A fitted model's guesses for real and hypothetical materials (not simulated directly).

compound & symmetry & system & functional & remark & result \\
\hline
Bi$_3$InO$_6$ & #148 & Cr incorporated on the In sublattice, defect formation energy minimized over growth conditions & ML-r2SCAN with HSE06 band edges & further charges may be stable & defect formation energy E^f for a mid-gap Fermi level -0.06 eV \\
Ag$_2$SiSe$_3$ & #14 & H at an interstitial site, defect formation energy minimized over growth conditions & ML-r2SCAN with HSE06 band edges & further charges may be stable & defect formation energy E^f for a mid-gap Fermi level 1.44 eV \\
Ra6Bi2O11 & C2/c & In on Ra's site, in the growth that favours it most & ML-r2SCAN with HSE06 band edges & further charges may be stable & defect formation energy E^f for a mid-gap Fermi level 1.01 eV \\
Lu$_3$TaO$_7$ & #2 & Br incorporated on the O sublattice, defect formation energy minimized over growth conditions & ML-r2SCAN with HSE06 band edges & further charges may be stable & defect formation energy E^f for a mid-gap Fermi level 1.33 eV \\
Nd3GaSe6 & Cmc21 & Bi on Se's site, in the growth that favours it most & ML-r2SCAN with HSE06 band edges & further charges may be stable & defect formation energy E^f for a mid-gap Fermi level 1.92 eV \\
CsGa$_3$Te$_4$ & #65 & Ta at an interstitial site & an ML model of the study of a defect (r2SCAN+rVV10, against HSE06's band edges) & further charges may be stable & ΔE$_f$ of the defect at midgap under optimal growth conditions for its formation 3.01 eV \\
strontium fluorochloride & #129 & Li incorporated on the Sr sublattice, defect formation energy minimized over growth conditions & ML-r2SCAN with HSE06 band edges & further charges may be stable & defect formation energy E^f for a mid-gap Fermi level -0.01 eV \\
Cd2TeSe & R3m & Se on Cd's site, in the growth that favours it most & ML-r2SCAN+rVV10 with HSE06 band edges & further charges may be stable & defect formation energy E^f for a mid-gap Fermi level 1.95 eV \\